Machine-learning estimates, not calculations

According to ML-predicted r2SCAN+rVV10, tetragonal MoO2(100) covered by TaN(10-11) (P-6m2) has a work of separation of 3.36 J/m².
At the ML-predicted r2SCAN+rVV10 level, the Pt3Sn(111)/Sn-terminated Ti2SnC(0001) interface (remark: this method has passed no lab check, and failed one on pairs that react) shows a work of separation of 2.55 J/m².
According to ML-predicted r2SCAN+rVV10, Ti(0001) covered by NbGe2(0001) has a work of separation of 4.74 J/m².
According to ML-predicted r2SCAN+rVV10, TiSi(001) covered by Cu(110) has a work of separation of 2.89 J/m².
According to ML-predicted r2SCAN+rVV10, LiTa3O8(110) covered by TiSi(110) (remark: this method failed a lab check: work of separation) has a work of separation of 1.64 J/m².
According to ML-predicted r2SCAN+rVV10, Fm-3m Pt(100) on P-3m1 Pr2O2S(0001) (remark: this method failed a lab check: work of separation) has a work of separation of 1.63 J/m².
According to ML-predicted r2SCAN+rVV10, 4H SiC(10-10) covered by AlGaN2(110) [wurtzite (10-10)] has a work of separation of 2.78 J/m².
At the ML-predicted r2SCAN+rVV10 level, Fm-3m CsH(100) on R-3m Sb2Te3(0001) shows a work of separation of 0.26 J/m².
According to ML-predicted r2SCAN+rVV10, Ni2In3(01-11) covered by LaMg(100) has a work of separation of 2.28 J/m².
According to ML-predicted r2SCAN+rVV10, the Al(111)/YB-terminated YB2(11−21) interface (remark: this method has passed no lab check, and failed one on pairs that react) has a work of separation of 2.28 J/m².
According to ML-predicted r2SCAN+rVV10, the Co(0001)/BaWO4(101) interface (remark: this method failed a lab check: a work of adhesion's change between two substrates) has a work of separation of 0.55 J/m².
At the ML-predicted r2SCAN+rVV10 level, Ti6Ge5(110) covered by TiAl3(101) shows a work of separation of 3.12 J/m².